Estimates, from a fitted model

Columns: ML-estimated lattice thermal conductivity κ_L [W m⁻¹ K⁻¹]; ML-estimated bulk modulus B [GPa]; ML-estimated volume per atom [Å³ per atom]
Lu2FeAs2 | 4.3, 90, 19.6
SiBiSe3 (space group R-3) | 1.3, 37, 27
GaGeTe3 | 1.4, 35, 30
AsFe3F3 | 3.8, 72, 13.7
Ca2Ge2Ru | 3.1, 69, 21
NbNiSn | 4.9, 150, 17.2
OsBi2Te | 1.5, 64, 27
TiAl4CrS11 | 3.8, 52, 20
SnTe3Rh | 2.5, 40, 27
FeAgSb | 1.6, 80, 18.3
Y3CuSnSe7 | 1.1, 56, 24
GeSbTe3 | 0.75, 35, 31
ErGa2Ni2 | 4.8, 110, 16.0
Sr5Ga2Sb6 | 1.0, 40, 32
InP0.53Sb0.47 (space group F-43m) | 10, 59, 29
Ca3GaSb3 | 1.3, 41, 29
Fe5B2 | 12, 210, 9.7
MnAlSn | 3.4, 71, 17.5
Sr2Zn5Sn | 1.4, 50, 23
TaTl2AgSe4 | 0.42, 22, 28
SrCu2S2 (space group Pnma) | 1.8, 71, 18.7
NiCsP | 2.7, 33, 27
SiBiS3 | 1.8, 35, 24
GaNb4Pt8 | 3.4, 250, 15.7
GdCr0.94Os0.06Sb3 | 1.7, 79, 24
RuGe0.2Sn2Te0.8 | 1.4, 100, 22
MnPd1.43Cu3.57P | 1.6, 140, 13.1
YbAgP | 2.2, 80, 19.8
Mn3Cd2Ge2As6 | 2.3, 56, 22
RbTbCd3Te3S2 | 0.9, 31, 31
ErCd2Sb2 | 1.7, 50, 28
CuSbTe2 | 1.4, 38, 27